Machine-learning estimates, not calculations

When C migration by the interstitial mechanism in SnO in P4/nmm (tetragonal, charge 0) is calculated with ML-predicted DFT (r2SCAN), the migration barrier is 1.2 eV. When Moᵢ diffusion in 3C-SiC (charge state +2) is calculated with surrogate DFT (r2SCAN), the migration barrier is 2.41 eV. When a complex of a lanthanum-on-zirconium substitution and a silicon-on-zirconium substitution in ordered Hf₀.₅Zr₀.₅O₂ in Pc, #7 (an ordered alloy) is calculated with surrogate hybrid DFT (HSE06), the binding energy E_b (isolated defects minus complex) for La_Zr⁻ + Si_Zr⁰ -> (La_Zr–Si_Zr)⁻ is 0.58 eV. When Hf on Ga's site next to Se on As's site in zinc-blende GaAs in F-43m is calculated with surrogate hybrid DFT (HSE06) (remark: shallow levels aren't counted), the (2+/0) level relative to the valence band maximum is 1.11 eV.